Output of a DFT surrogate for possibly hypothetical materials:

compound & space group & functional & result \\
\hline
monoclinic H₄N₂O₅PbSr₅ & P2₁/c & ML-r²SCAN+rVV10 & gap slope with pressure 10 meV/GPa \\
orthorhombic Ir₉Mg₆Pt₅Sc₂₀ & Amm2 & ML-r2SCAN meta-GGA & permittivity at 633 nm (ε1) -2.6 \\